Properties predicted by machine learning for possibly hypothetical materials:

## BaNi3O4 [R-3]
ML-DFT-HSE06 results
predicted band gap: 3.27 eV

## O6Sr3Te [Fm-3m]
ML-DD-r²SCANH with spin-orbit coupling results
predicted band gap: 6.51 eV

## SnSbTe3 [Pc]
ML-DFT-HSE06 results
predicted band gap: 0.00 eV

## C14H10BrAsS [P-1]
ML-DFT-HSE06 results
predicted band gap: 3.45 eV

## ordered BeGe0.5Sn0.5As2 [I-4]
ML-GW (G0W0 from r²SCAN) results
predicted band gap: 1.36 eV

## AgIn2MnS5Sc [Cmcm]
ML-HSE06+D3 results
predicted band gap: 1.46 eV

## AcMg2VO6 [Pnma]
ML-DFT-HSE06 results
predicted band gap: 4.06 eV

## Ba2CdNpS5 [P21]
ML-DFT-HSE06 results
predicted band gap: 2.23 eV